Task: estimate the ML-HSE06+SOC result for the interface of MgS1−xTex (x = 0.4375) with AlxGa1−xSb (x = 0.75), pseudomorphic on InP(001) (remark: this method failed a lab check).
Answer: electron barrier from the first layer into the second -0.1 eV

Task: estimate the ML-HSE06+SOC result for CdS0.5Se0.5/In0.1875Al0.8125As on InP(110) (remark: this method failed a lab check).
Answer: electron barrier from the first layer into the second 0.9 eV

Task: estimate the ML-HSE06+SOC result for In0.6875Ga0.3125As0.5625P0.4375/GaN on GaAs(001) (remark: this method failed a lab check).
Answer: electron barrier from the first layer into the second 0.4 eV

Q: What does ML-HSE06+SOC give for the interface of InxGa1−xP (x = 0.5625) with In0.8125Ga0.1875As0.5P0.5, pseudomorphic on In0.75Al0.25As(001) (remark: this method failed a lab check)?
A: The electron barrier from the first layer into the second is -0.3 eV.

Task: estimate the ML-HSE06+SOC result for the interface of Zn0.375Cd0.625S0.0625Se0.9375 with InxAl1−xAs (x = 0.4375), pseudomorphic on ZnS0.25Te0.75(110) (remark: this method failed a lab check).
Answer: electron barrier from the first layer into the second 0.5 eV

Task: estimate the ML-HSE06+SOC result for the interface of InN with InxAl1−xN (x = 0.375), pseudomorphic on GaN(0001) (remark: this method failed a lab check).
Answer: electron barrier from the first layer into the second 1.0 eV

Task: estimate the ML-HSE06+SOC result for the interface of Al0.25Ga0.75As0.875Sb0.125 with GaAs, pseudomorphic on InP(001) (remark: this method failed a lab check).
Answer: electron barrier from the first layer into the second -0.2 eV

Q: What does ML-HSE06+SOC give for In0.625Al0.375As0.75P0.25/GaAs0.0625Sb0.9375 on In0.25Al0.75As(001) (remark: this method failed a lab check)?
A: The electron barrier from the first layer into the second is 0.3 eV.

Q: What does ML-HSE06+SOC give for the interface of ZnxCd1−xSe (x = 0.1875) with InP, pseudomorphic on InP(001) (remark: this method failed a lab check)?
A: The electron barrier from the first layer into the second is 0.2 eV.

Task: estimate the ML-HSE06+SOC result for the interface of GaSb with AlAs1−xPx (x = 0.4375), pseudomorphic on Ge(110) (remark: this method failed a lab check).
Answer: electron barrier from the first layer into the second 0.1 eV

Q: What does ML-HSE06+SOC give for GaAs/Cd0.0625Mg0.9375S0.8125Te0.1875 on GaAs(001) (remark: this method failed a lab check)?
A: The electron barrier from the first layer into the second is 0.4 eV.

Q: What does ML-HSE06+SOC give for the interface of AlxGa1−xAs (x = 0.125) with Si0.34375Ge0.625Sn0.03125, pseudomorphic on GaAs0.25P0.75(001) (remark: this method failed a lab check)?
A: The electron barrier from the first layer into the second is -0.3 eV.

Q: What does ML-HSE06+SOC give for the interface of InAs1−xPx (x = 0.625) with In0.5625Ga0.4375As0.375Sb0.625, pseudomorphic on InP(001) (remark: this method failed a lab check)?
A: The electron barrier from the first layer into the second is 0.2 eV.

Task: estimate the ML-HSE06+SOC result for In0.5Al0.25Ga0.25P/Al0.9375Ga0.0625As0.6875Sb0.3125 on GaSb(001) (remark: this method failed a lab check).
Answer: electron barrier from the first layer into the second 0.2 eV

Q: What does ML-HSE06+SOC give for the interface of InxGa1−xAs (x = 0.4375) with InxAl1−xP (x = 0.8125), pseudomorphic on GaAs(001) (remark: this method failed a lab check)?
A: The electron barrier from the first layer into the second is 0.5 eV.

Task: estimate the ML-HSE06+SOC result for the interface of InAs1−xPx (x = 0.6875) with InAs1−xPx (x = 0.3125), pseudomorphic on InP(110) (remark: this method failed a lab check).
Answer: electron barrier from the first layer into the second -0.1 eV

Q: What does ML-HSE06+SOC give for the interface of Si1−xGex (x = 0.71875) with GaAs1−xSbx (x = 0.5), pseudomorphic on In0.125Al0.875As(001) (remark: this method failed a lab check)?
A: The electron barrier from the first layer into the second is 0.2 eV.

Q: What does ML-HSE06+SOC give for In0.125Al0.875N/Al0.4375Ga0.5625N on GaN(10−10) (remark: this method failed a lab check)?
A: The electron barrier from the first layer into the second is -0.1 eV.

Task: estimate the ML-HSE06+SOC result for the interface of In0.125Ga0.875As0.8125P0.1875 with MgS1−xSex (x = 0.625), pseudomorphic on GaAs(001) (remark: this method failed a lab check).
Answer: electron barrier from the first layer into the second 0.5 eV

Task: estimate the ML-HSE06+SOC result for the interface of MgS1−xTex (x = 0.625) with GaAs1−xSbx (x = 0.9375), pseudomorphic on GaAs(001) (remark: this method failed a lab check).
Answer: electron barrier from the first layer into the second -0.1 eV

Task: estimate the ML-HSE06+SOC result for the interface of ZnTe with ZnSe1−xTex (x = 0.125), pseudomorphic on MgSe(001) (remark: this method failed a lab check).
Answer: electron barrier from the first layer into the second -0.8 eV

Task: estimate the ML-HSE06+SOC result for ZnSe/In0.4375Al0.5625As0.875Sb0.125 on InP(001) (remark: this method failed a lab check).
Answer: electron barrier from the first layer into the second 0.1 eV

Q: What does ML-HSE06+SOC give for the interface of GaAs with In0.625Al0.25Ga0.125P, pseudomorphic on InP(001) (remark: this method failed a lab check)?
A: The electron barrier from the first layer into the second is 0.4 eV.

Q: What does ML-HSE06+SOC give for the interface of Si1−xGex (x = 0.75) with Si1−xSnx (x = 0.0625), pseudomorphic on Si0.5Ge0.5(001) (remark: this method failed a lab check)?
A: The electron barrier from the first layer into the second is -0.5 eV.